Predictions of a model fitted to DFT for possibly hypothetical materials:

ML-HSE06 + SOC gives the GaSb–In0.0625Al0.75Ga0.1875Sb heterointerface on In0.875Al0.125As(001) (remark: this method failed a lab check) a conduction-band offset (In0.0625Al0.75Ga0.1875Sb minus GaSb) of 0.24 eV.
ML-HSE06 + SOC predicts that the Al0.8125Ga0.1875P–In0.25Ga0.75As heterointerface on AlAs0.125P0.875(001) (remark: this method failed a lab check) has a conduction-band offset (In0.25Ga0.75As minus Al0.8125Ga0.1875P) of 0.10 eV.
ML-HSE06 + SOC gives the AlAs0.375Sb0.625–AlAs heterointerface on GaSb(001) (remark: this method failed a lab check) a conduction-band offset (AlAs minus AlAs0.375Sb0.625) of -0.37 eV.
ML-HSE06 + SOC predicts that the In0.1875Ga0.8125As–Al0.0625Ga0.9375Sb heterointerface on InAs0.5625Sb0.4375(001) (remark: this method failed a lab check) has a conduction-band offset (Al0.0625Ga0.9375Sb minus In0.1875Ga0.8125As) of 0.81 eV.
ML-HSE06 + SOC gives Al0.25Ga0.75As0.625P0.375/In0.3125Ga0.6875As on In0.3125Ga0.6875As(001) (remark: this method failed a lab check) a conduction-band offset (In0.3125Ga0.6875As minus Al0.25Ga0.75As0.625P0.375) of -0.58 eV.
ML-HSE06 + SOC predicts that the Al0.75Ga0.25P0.25Sb0.75–Cd0.0625Mg0.9375Se heterointerface on InP(001) (remark: this method failed a lab check) has a conduction-band offset (Cd0.0625Mg0.9375Se minus Al0.75Ga0.25P0.25Sb0.75) of -0.16 eV.
ML-HSE06 + SOC gives the InAs–Hg0.0625Zn0.9375Te heterointerface on ZnTe(110) (remark: this method failed a lab check) a conduction-band offset (Hg0.0625Zn0.9375Te minus InAs) of 1.47 eV.
ML-HSE06 + SOC gives GaAs/Al0.1875Ga0.8125As0.875P0.125 on InAs(001) (remark: this method failed a lab check) a conduction-band offset (Al0.1875Ga0.8125As0.875P0.125 minus GaAs) of 0.23 eV.
ML-HSE06 + SOC gives the Hg0.3125Cd0.6875S–GaP0.5Sb0.5 heterointerface on Hg0.3125Cd0.6875S(001) (remark: this method failed a lab check) a conduction-band offset (GaP0.5Sb0.5 minus Hg0.3125Cd0.6875S) of 1.00 eV.
ML-HSE06 + SOC gives GaAs0.0625P0.9375/Al0.9375Ga0.0625As0.3125Sb0.6875 on InP(001) (remark: this method failed a lab check) a conduction-band offset (Al0.9375Ga0.0625As0.3125Sb0.6875 minus GaAs0.0625P0.9375) of 0.55 eV.
ML-HSE06 + SOC gives the In0.9375Al0.0625P–AlAs0.5Sb0.5 heterointerface on InP(001) (remark: this method failed a lab check) a conduction-band offset (AlAs0.5Sb0.5 minus In0.9375Al0.0625P) of 0.53 eV.
ML-HSE06 + SOC gives the In0.75Al0.25As0.875Sb0.125–Al0.5Ga0.5Sb heterointerface on In0.25Al0.75Sb(001) (remark: this method failed a lab check) a conduction-band offset (Al0.5Ga0.5Sb minus In0.75Al0.25As0.875Sb0.125) of 0.94 eV.
ML-HSE06 + SOC predicts that the In0.6875Al0.3125As–Hg0.375Zn0.125Cd0.5S0.5Se0.5 heterointerface on InP(001) (remark: this method failed a lab check) has a conduction-band offset (Hg0.375Zn0.125Cd0.5S0.5Se0.5 minus In0.6875Al0.3125As) of -0.60 eV.
ML-HSE06 + SOC gives Si0.875Sn0.125/Si0.9375Ge0.0625 on Si(001) (remark: this method failed a lab check) a conduction-band offset (Si0.9375Ge0.0625 minus Si0.875Sn0.125) of 0.05 eV.
ML-HSE06 + SOC predicts that the In0.5Ga0.5P–Al0.375Ga0.625As0.3125P0.6875 heterointerface on In0.125Ga0.875As(001) (remark: this method failed a lab check) has a conduction-band offset (Al0.375Ga0.625As0.3125P0.6875 minus In0.5Ga0.5P) of -0.08 eV.
ML-HSE06 + SOC predicts that the Al0.6875Ga0.3125P–In0.125Ga0.875P heterointerface on GaP(001) (remark: this method failed a lab check) has a conduction-band offset (In0.125Ga0.875P minus Al0.6875Ga0.3125P) of 0.38 eV.
ML-HSE06 + SOC predicts that the In0.5625Ga0.4375As–In0.4375Al0.5625As heterointerface on GaAs(001) (remark: this method failed a lab check) has a conduction-band offset (In0.4375Al0.5625As minus In0.5625Ga0.4375As) of 0.61 eV.
ML-HSE06 + SOC predicts that In0.5Ga0.5P/AlAs0.6875P0.3125 on GaAs(001) (remark: this method failed a lab check) has a conduction-band offset (AlAs0.6875P0.3125 minus In0.5Ga0.5P) of -0.19 eV.
ML-HSE06 + SOC gives the AlAs0.9375P0.0625–In0.9375Ga0.0625P heterointerface on GaAs(001) (remark: this method failed a lab check) a conduction-band offset (In0.9375Ga0.0625P minus AlAs0.9375P0.0625) of -0.28 eV.
ML-HSE06 + SOC predicts that the In0.75Ga0.25As0.875P0.125–In0.8125Al0.1875P heterointerface on GaSb(001) (remark: this method failed a lab check) has a conduction-band offset (In0.8125Al0.1875P minus In0.75Ga0.25As0.875P0.125) of 0.62 eV.
ML-HSE06 + SOC gives InP0.8125Sb0.1875/Hg0.3125Zn0.6875S on Ge(001) (remark: this method failed a lab check) a conduction-band offset (Hg0.3125Zn0.6875S minus InP0.8125Sb0.1875) of -0.13 eV.
ML-HSE06 + SOC predicts that the Zn0.0625Cd0.9375Te–Hg0.3125Mg0.6875Se0.3125Te0.6875 heterointerface on Cd0.3125Mg0.6875S0.1875Te0.8125(001) (remark: this method failed a lab check) has a conduction-band offset (Hg0.3125Mg0.6875Se0.3125Te0.6875 minus Zn0.0625Cd0.9375Te) of -0.14 eV.
ML-HSE06 + SOC gives Al0.0625Ga0.9375Sb/AlSb on InAs0.25P0.75(001) (remark: this method failed a lab check) a conduction-band offset (AlSb minus Al0.0625Ga0.9375Sb) of 0.00 eV.
ML-HSE06 + SOC predicts that the In0.625Al0.375As–AlAs0.4375Sb0.5625 heterointerface on InP(001) (remark: this method failed a lab check) has a conduction-band offset (AlAs0.4375Sb0.5625 minus In0.625Al0.375As) of 0.57 eV.
ML-HSE06 + SOC gives the In0.75Ga0.25As0.5625P0.4375–GaAs0.6875Sb0.3125 heterointerface on InP(001) (remark: this method failed a lab check) a conduction-band offset (GaAs0.6875Sb0.3125 minus In0.75Ga0.25As0.5625P0.4375) of 0.21 eV.
ML-HSE06 + SOC gives the In0.6875Al0.3125P–Si0.6875Ge0.3125 heterointerface on Ge(110) (remark: this method failed a lab check) a conduction-band offset (Si0.6875Ge0.3125 minus In0.6875Al0.3125P) of -0.41 eV.
ML-HSE06 + SOC predicts that the In0.0625Al0.9375As0.9375P0.0625–ZnSe0.8125Te0.1875 heterointerface on Ge(110) (remark: this method failed a lab check) has a conduction-band offset (ZnSe0.8125Te0.1875 minus In0.0625Al0.9375As0.9375P0.0625) of -0.07 eV.
ML-HSE06 + SOC predicts that the AlSb–InP heterointerface on GaAs0.1875P0.8125(001) (remark: this method failed a lab check) has a conduction-band offset (InP minus AlSb) of 0.15 eV.
ML-HSE06 + SOC predicts that the In0.0625Al0.9375As0.25P0.75–GaAs0.4375P0.5625 heterointerface on Al0.8125Ga0.1875P(001) (remark: this method failed a lab check) has a conduction-band offset (GaAs0.4375P0.5625 minus In0.0625Al0.9375As0.25P0.75) of 0.57 eV.
ML-HSE06 + SOC predicts that In0.125Ga0.875Sb/In0.25Al0.75Sb on GaSb(001) (remark: this method failed a lab check) has a conduction-band offset (In0.25Al0.75Sb minus In0.125Ga0.875Sb) of 0.52 eV.
ML-HSE06 + SOC gives the In0.5625Ga0.4375P–Al0.75Ga0.25As0.0625P0.9375 heterointerface on GaAs(001) (remark: this method failed a lab check) a conduction-band offset (Al0.75Ga0.25As0.0625P0.9375 minus In0.5625Ga0.4375P) of -0.27 eV.
ML-HSE06 + SOC gives In0.125Al0.25Ga0.625P/AlAs0.6875Sb0.3125 on GaAs(001) (remark: this method failed a lab check) a conduction-band offset (AlAs0.6875Sb0.3125 minus In0.125Al0.25Ga0.625P) of -0.02 eV.